Crystal; Theory; Minimum atom–atom distance between film and substrate [Å]
Pm-3m TiIr3(100) on Fm-3m HfN(100); ML-r²SCAN+rVV10; 2.4
Y2O3(110) (Ia-3) with a NaErS2(10-11) (R-3m) overlayer; ML-r²SCAN+rVV10; 2.1